Task: estimate the ML-r²SCAN result for CsLiClO3·2H2O (space group Cm) (remark: without LO-TO splitting).
Answer: highest-frequency Γ mode without LO–TO splitting 3770 cm⁻¹

Q: What does ML-r²SCAN give for Ge11Si15 (space group Aem2) (remark: without LO-TO splitting)?
A: The highest-frequency Γ mode without LO–TO splitting is 495 cm⁻¹.

Task: estimate the ML-r2SCAN+rVV10 result for Be2I3Cl (space group Cm) (remark: without LO-TO splitting).
Answer: highest-frequency Γ mode without LO–TO splitting 608 cm⁻¹

Task: estimate the ML-r²SCAN result for MgO2Ra (space group I-42d) (remark: without LO-TO splitting).
Answer: highest-frequency Γ mode without LO–TO splitting 569 cm⁻¹